Estimates for ideal, clean interfaces

{"formula": "Pd(100) covered by PdGa(100)", "xc": "ML-r2SCAN+rVV10", "work per unit area to separate the interface into two free surfaces [J/m^2]": 3.44}
{"formula": "Ru4Si3(001) covered by Co2B(101)", "xc": "ML-r2SCAN+rVV10", "work per unit area to separate the interface into two free surfaces [J/m^2]": 4.06}
{"formula": "SnSe(100) [Pnma] covered by Sn2S3(001)", "xc": "ML-r2SCAN+rVV10", "work per unit area to separate the interface into two free surfaces [J/m^2]": 0.27}
{"formula": "Bi2Sn2O7(110) covered by Mg3Nb6O11(11-20)", "xc": "ML-r2SCAN+rVV10", "work per unit area to separate the interface into two free surfaces [J/m^2]": 2.48}
{"formula": "P63/mmc Tb(10-10) on Pm-3m SrMg(100)", "xc": "ML-r2SCAN+rVV10", "work per unit area to separate the interface into two free surfaces [J/m^2]": 1.76}
{"formula": "Co2FeAl(110) covered by Fe3O4(110)", "xc": "ML-r2SCAN+rVV10", "work per unit area to separate the interface into two free surfaces [J/m^2]": 2.62}
{"formula": "I41/amd Sn(110) on R-3m PtCoO2(01-12)", "xc": "ML-r2SCAN+rVV10", "work per unit area to separate the interface into two free surfaces [J/m^2]": 1.66}
{"formula": "YNi2(100) covered by Be(10-11)", "xc": "ML-r2SCAN+rVV10", "work per unit area to separate the interface into two free surfaces [J/m^2]": 3.51}
{"formula": "Ir(111) bonded to B-terminated Ta2B(001) (CuAl2 type)", "xc": "ML-r2SCAN+rVV10", "remark": "this method has passed no lab check, and failed one on pairs that react", "reversible work per unit area to separate the interface into two free surfaces [J/m^2]": 5.24}
{"formula": "TbPO4(110) covered by δ-NbN(100)", "xc": "ML-r2SCAN+rVV10", "remark": "this method failed a lab check: work of separation", "work per unit area to separate the interface into two free surfaces [J/m^2]": 1.17}
{"formula": "Cu2O(111) covered by CoSi(111)", "xc": "ML-r2SCAN+rVV10", "remark": "this method failed a lab check: work of separation", "work per unit area to separate the interface into two free surfaces [J/m^2]": 2.18}
{"formula": "WC(10-11) covered by Er(10-11)", "xc": "ML-r2SCAN+rVV10", "work per unit area to separate the interface into two free surfaces [J/m^2]": 3.76}
{"formula": "LaOF(001) covered by Cs2O(10-14)", "xc": "ML-r2SCAN+rVV10", "work per unit area to separate the interface into two free surfaces [J/m^2]": 1.12}
{"formula": "Ag2F(10-10) covered by YCo5(0001)", "xc": "ML-r2SCAN+rVV10", "work per unit area to separate the interface into two free surfaces [J/m^2]": 2.56}
{"formula": "SmRh(111) covered by monoclinic MoO2(010)", "xc": "ML-r2SCAN+rVV10", "work per unit area to separate the interface into two free surfaces [J/m^2]": 2.59}
{"formula": "BaPd(010) covered by Cu3Sn(100)", "xc": "ML-r2SCAN+rVV10", "work per unit area to separate the interface into two free surfaces [J/m^2]": 1.4}